# Approximate values from a learned model for real and hypothetical materials (not first-principles results)

[ML-DFT (r2SCAN)] AlRh8 in No. 139: shear modulus = 132 GPa
[ML-hybrid DFT (HSE06)] Fr4K2RbBr13 in No. 2: predicted band gap = 2.73 eV
[ML-DFT (r2SCAN)] HfVRh4Zn2 in P4/mmm, (114) surface: adsorption energy of H by r2SCAN = -0.82 eV
[ML-DFT (r2SCAN)] Zr4AlVSi3Ge7 in P-3m1: plasma frequency = 2.99 eV
[an ML model of a dielectric-dependent hybrid + SOC] junction between Pb0.5Ba0.5TiO3 and PbTi0.75Zr0.25O3 grown on NaNbO3(001) (remark: this method failed a lab check): electron barrier from the first layer into the second = 0.03 eV
[ML-DFT (r2SCAN)] ZrRuZn11 in Cm: bulk modulus = 115 GPa
[ML-DFT (PBEsol)] TiNb3ScS2Se6(0001) in No. 194: surface energy = 0.83 J/m2
[ML-DFT (r2SCAN)] ordered Hf0.5Ti0.5Al(100) in No. 139: work function = 4.05 eV
[ML-r²SCAN+rVV10] InAlSnO5 in No. 186: formation energy = -2.27 eV/atom
[ML-DFT (r2SCAN)] Al2O3–Al3Tc interface (remark: a learned potential made the glass; this method failed a lab check): effective work function = 3.69 eV
[ML-r²SCAN+rVV10] Ra2MgH6 in No. 62: predicted band gap = 3.35 eV
[ML-DFT (r2SCAN)] Na3PO4 in P-43n: mean electron effective mass = 0.51 m_e
[ML-DD-r²SCANH with spin-orbit coupling] KInGe2O6 in C2/c: predicted band gap = 6.08 eV
[an ML model of a learned potential] amorphous Al52Si25Sr23 oxide: density = 3.11 g/cm³
[ML-r²SCAN with HSE06's shift] glassy 51.1HfO2–35.2ZrO2–13.6Al2O3 (mol%) (remark: a learned potential made the glass; this method failed a lab check): predicted Tauc gap = 5.35 eV
[ML-r²SCAN+rVV10] monolayer ZrS2 on ZrSiTe: unrelaxed work of separation = 0.26 J/m²
[ML-r²SCAN+rVV10 with HSE06 band edges] AsInS2 in R3m, As on S's site, in the growth that favours it most (remark: further charges may be stable): formation energy with Fermi level in mid gap = 0.47 eV
[ML-r²SCAN with HSE06 band edges] LaH2 on Si(110) (remark: this method failed a lab check): electron barrier = 0.33 eV
[ML-r²SCAN+U] Sr2TiMoO6 in No. 5: formation energy = -3.06 eV/atom
[ML-DFT (r2SCAN)] Cu3Rh in No. 221, (Rh_Cu + Cu_Rh) defect complex, charge: 0: energy to exchange two nearby atoms = 0.24 eV
[ML-r²SCAN+rVV10 with HSE06 band edges] Ir(100)/1L ZrS2 junction (remark: this method failed a lab check): electron barrier = 0.75 eV
[ML-DD-RSH-CAM] NaK3SiO4 in No. 88, Na-site vacancy (V_Na) (remark: further charges may be stable): transition level above valence band (0/-1) = 2.83 eV
[an ML model of a learned potential] amorphous Si69Sc16Al15 oxynitride with 6% N: density = 2.53 g/cm³
[ML-r²SCAN+rVV10] amorphous Ta59Ba22Al19 oxide (remark: a learned potential made the glass): Young's modulus = 76 GPa
[an ML model of the study of adsorption in HSE06 (starting from r²SCAN's structures)] Sc2ZnSi5O14 in R-3, (0001) surface: adsorption energy of OH by HSE06 = 2.24 eV
[ML-r²SCAN with hybrid band edges] interface between Al0.8Be0.2O1.4 and InAs (remark: a learned potential made the glass; this method failed a lab check): electron barrier = 3.78 eV
[ML-r²SCAN+rVV10] amorphous Mn65Si15Ti10Y10 oxide (remark: a learned potential made the glass): Young's modulus = 59 GPa
[ML-HSE06 + SOC] junction between Ge0.78125Si0.21875 and Si0.1875Ge0.71875Sn0.09375 grown on Ge(001) (remark: this method failed a lab check): hole barrier from the first layer into the second = -0.16 eV
[ML-r²SCAN+U] Ag3Cu5O4 in No. 166: shear modulus = 7.5 GPa
[ML-DFT (r2SCAN)] HAsO3 in No. 148: hole mass = 5.4 m_e
[ML-r²SCAN+rVV10] glassy Sb17Ag16Ge18Te49 (remark: a learned potential made the glass): density = 6.23 g/cm³
[ML-DFT (r2SCAN)] glassy Si0.98Mg0.02O1.515N0.31 (remark: a learned potential made the glass): static dielectric constant = 4.60